{"compound": "BaThS3", "space_group": "Cmcm", "method": "ML-r2SCANh", "high-frequency dielectric constant": 5.32}